the crystalline Nb3TaN4/a-Al2O3 interface was studied in ML-DFT (r2SCAN) (remark: a learned potential made the glass; this method failed a lab check), where its effective work function equals 4.88 eV.
the V3Ni/a-SiO2 interface was studied in ML-DFT (r2SCAN) (remark: a learned potential made the glass; this method failed a lab check), where its effective work function equals 4.11 eV.
crystalline WZrN2 on amorphous ZrO2 was studied in ML-DFT (r2SCAN) (remark: a learned potential made the glass; this method failed a lab check), where its effective work function equals 4.16 eV.
Co3Zr on amorphous ZrO2 was studied in ML-DFT (r2SCAN) (remark: a learned potential made the glass; this method failed a lab check), where its effective work function equals 3.96 eV.
the crystalline Zr3VC4/a-HfO2 interface, interfacial oxygen 4.5 nm⁻² was studied in ML-DFT (r2SCAN) (remark: a learned potential made the glass; this method failed a lab check), where its effective work function equals 3.57 eV.
Within ML-DFT (r2SCAN), the Ba3Ru/a-HfO2 interface, interfacial oxygen 4.5 nm⁻² (remark: a learned potential made the glass; this method failed a lab check) is found to have an effective work function of 3.27 eV.
Within ML-DFT (r2SCAN), the Ir3Ti/a-ZrO2 interface (remark: a learned potential made the glass; this method failed a lab check) is found to have an effective work function of 4.57 eV.
the crystalline W3TiN4/a-HfSiO4 interface was studied in ML-DFT (r2SCAN) (remark: a learned potential made the glass; this method failed a lab check), where its effective work function equals 5.05 eV.
Within ML-DFT (r2SCAN), Pt3Cu on amorphous Al2O3 with 7 O/nm² between them (remark: a learned potential made the glass; this method failed a lab check) is found to have an effective work function of 6.49 eV.
Within ML-DFT (r2SCAN), the crystalline CrRu/a-Al2O3 interface, interfacial oxygen 2 nm⁻² (remark: a learned potential made the glass; this method failed a lab check) is found to have an effective work function of 4.56 eV.
the La/a-ZrO2 interface, interfacial oxygen 2 nm⁻² was studied in ML-DFT (r2SCAN) (remark: a learned potential made the glass; this method failed a lab check), where its effective work function equals 3.53 eV.
the crystalline W3Al/a-ZrO2 interface was studied in ML-DFT (r2SCAN) (remark: a learned potential made the glass; this method failed a lab check), where its effective work function equals 3.93 eV.
Within ML-DFT (r2SCAN), the Os3Ru/a-ZrO2 interface (remark: a learned potential made the glass; this method failed a lab check) is found to have an effective work function of 4.49 eV.
the Pt3Mo/a-ZrO2 interface was studied in ML-DFT (r2SCAN) (remark: a learned potential made the glass; this method failed a lab check), where its effective work function equals 4.76 eV.
Within ML-DFT (r2SCAN), Lu on amorphous Al2O3 (remark: a learned potential made the glass; this method failed a lab check) is found to have an effective work function of 3.41 eV.
Within ML-DFT (r2SCAN), crystalline HfN on amorphous SiO2 (remark: a learned potential made the glass; this method failed a lab check) is found to have an effective work function of 4.72 eV.
the crystalline PtC/a-HfSiO4 interface, interfacial oxygen 7 nm⁻² was studied in ML-DFT (r2SCAN) (remark: a learned potential made the glass; this method failed a lab check), where its effective work function equals 5.41 eV.
Within ML-DFT (r2SCAN), the Au3V/a-SiO2 interface (remark: a learned potential made the glass; this method failed a lab check) is found to have an effective work function of 4.55 eV.
the crystalline Zr3ScC4/a-ZrO2 interface was studied in ML-DFT (r2SCAN) (remark: a learned potential made the glass; this method failed a lab check), where its effective work function equals 3.63 eV.
Within ML-DFT (r2SCAN), the ReSi/a-Al2O3 interface, interfacial oxygen 7 nm⁻² (remark: a learned potential made the glass; this method failed a lab check) is found to have an effective work function of 4.72 eV.
Within ML-DFT (r2SCAN), the largely disordered BeIr/a-ZrO2 interface, interfacial oxygen 7 nm⁻² (remark: a learned potential made the glass; this method failed a lab check) is found to have an effective work function of 4.58 eV.
Within ML-DFT (r2SCAN), crystalline Y3Mg on amorphous HfO2 (remark: a learned potential made the glass; this method failed a lab check) is found to have an effective work function of 3.34 eV.
the RhTa/a-SiO2 interface was studied in ML-DFT (r2SCAN) (remark: a learned potential made the glass; this method failed a lab check), where its effective work function equals 4.18 eV.
the BeSi3/a-ZrO2 interface was studied in ML-DFT (r2SCAN) (remark: a learned potential made the glass; this method failed a lab check), where its effective work function equals 3.74 eV.